Output of a DFT surrogate for real and hypothetical materials (not first-principles results):

According to ML-r²SCAN+rVV10, the (001) surface of Tl3BrCl2 (space group Immm) has a surface energy of 0.24 J/m2.
At the ML-r²SCAN+rVV10 level, a SiC(110) (F-43m)/AuRu(10-11) (P63/mmc) stack (remark: this method failed a lab check) shows a work of separation of 3.21 J/m².
At the ML-DFT-r2SCAN level, N/C site exchange in La2SiO4(CN2) (space group P21/c) (charge: 0) shows an energy to exchange two nearby atoms of 3.26 eV.
According to ML-DFT-r2SCAN, the (111) surface of Ti2Ta3Al3 (space group Pmmm) has a surface energy of 2.29 J/m2.